README: all listed values are machine-learned estimates of what the stated method would give and should not be cited as calculations or measurements. Some random noise has been added.

The entry for an interface holding an amount of Cl equivalent to 0.83 ML between W(110) and δ-MoN-type MoN(10-11) (remark: this method has passed no lab check, and failed one on pairs that react) records the surrogate r2SCAN+rVV10 interfacial work of separation as 1.49 J/m².
For the separation energy per unit area (after relaxation, impurity kept on the side that minimizes the energy) for the Rh(111)-on-α-cristobalite-type SiO2(111) interface carrying 6.7e14 C atoms per square centimetre (remark: not checked against measurements), the surrogate r2SCAN value is 0.32 J/m².
Result for an interface holding O at 0.67 monolayer coverage between Ir(111) and La2O3(0001) (A-type sesquioxide structure) (remark: this method failed a lab check: a work of adhesion's change between two substrates), surrogate r2SCAN+rVV10 level, film-substrate work of separation (including relaxation, with the impurity remaining on the surface where it is more stable): 1.0 J/m2.
Within the surrogate r2SCAN+rVV10 approximation, the relaxed work of separation for a film of RuAl(110) on MoB(112) (α-MoB structure) with a sheet density of 2.6e14 Cr atoms per cm² at the interface (remark: this method has passed no lab check, and failed one on pairs that react) takes the value about 4.0 J/m2.
Next is a film of Sc(0001) on TaN-ended ε-Fe2N-type Ta2N(11-21) with 0.55 ML of C at the interface (remark: this method has passed no lab check, and failed one on pairs that react), where surrogate r2SCAN+rVV10 puts the relaxed work of separation at 3.7 J/m².
The predicted relaxed work of separation (impurity left on the energetically preferred surface) for an overlayer of Mo(110) on thortveitite-type Y2Si2O7(110) with 10.1 N atoms per square nanometre at the buried interface (remark: this method failed a lab check: a work of adhesion's change between two substrates), using surrogate r2SCAN+rVV10, is about 1.4 J/m2.
The surrogate r2SCAN value of the relaxed work of separation (cost per unit area of detaching the film, with the impurity on the more favourable face) for an overlayer of Sb(0001) on S-ended Ti2SC(0001) (211 MAX structure) with Cl at an areal density of 3.8 nm^-2 at the buried interface (remark: not checked against measurements) is about 0.2 J/m2.
The relaxed work of separation (impurity left on the energetically preferred surface) obtained with surrogate r2SCAN for Ni(111) on Hf-ended SrHfO3(010) (orthorhombic perovskite structure) with an amount of Zr equivalent to 0.55 ML between them (remark: not checked against measurements) is 1.7 J/m2.
[surrogate r2SCAN] The impurity-modified work of separation for the Cu(111)/N-ended TaN(0001) (tungsten carbide structure) interface after the addition of 0.33 ML of C (remark: not checked against measurements) is 2.30 J/m2.
We consider the Al(001)/Ti-ended aluminium diboride-type TiB2(0001) interface with Mg at a dose of 1.3e15 cm^-2 (remark: this method has passed no lab check, and failed one on pairs that react), for which the surrogate r2SCAN+rVV10 interfacial work of separation is about 1.9 J/m².
Turning to a film of Bi(0001) on ThO2(111) (fluorite structure) with 2.00 ML of B at the interface (remark: not checked against measurements), the surrogate r2SCAN relaxed separation work (lower of the values for leaving the impurity on the film or on the substrate) amounts to about 0.57 J/m2.
The surrogate r2SCAN+rVV10 value of the interfacial work of separation (both surfaces relaxed, impurity retained by the one that binds it more strongly) for the Al3Sc(111)/C49-type TiSi2(001) interface after the addition of C at an areal density of 11.9 nm^-2 (remark: this method has passed no lab check, and failed one on pairs that react) is about 2.1 J/m2.
For the Mo(110)/Mo-ended Mo2B(001) (CuAl2 structure) junction incorporating H at an areal density of 4.9 nm^-2 (remark: this method has passed no lab check, and failed one on pairs that react), we find the surrogate r2SCAN+rVV10 relaxed separation energy per unit area to be about 5.13 J/m².
According to surrogate r2SCAN+rVV10, the impurity-modified work of separation for the W(110)/δ-MoN-type MoN(10-11) interface with 3.5e14 atoms/cm² of H (remark: this method has passed no lab check, and failed one on pairs that react) equals 4.16 J/m².
For the Au(001)/VB(111) (CrB structure) interface after the addition of F at a dose of 1.1e15 cm^-2 (remark: not checked against measurements), the work of separation (relaxed, with the impurity staying on whichever surface gives the lower energy) expected from surrogate r2SCAN is about 0.07 J/m².
Method: surrogate r2SCAN; property: interfacial work of separation; structure: the interface between W(110) and Co-ended CoSi(111) (FeSi structure) containing Cl at an areal density of 14.1 nm^-2 (remark: not checked against measurements); value: about 1.0 J/m².
Evaluating the relaxed interfacial work of separation for the Ir(001)/corundum-type Al2O3(0001) stack with 0.40 ML of N between the layers (remark: not checked against measurements) with surrogate r2SCAN gives 0.80 J/m2.
Within surrogate r2SCAN+rVV10, the interfacial work of separation for TiN(001) deposited over 4.9 Cl atoms per square nanometre on MoSi2(001) (molybdenum disilicide structure) (remark: this method has passed no lab check, and failed one on pairs that react) comes to about 0.7 J/m2.
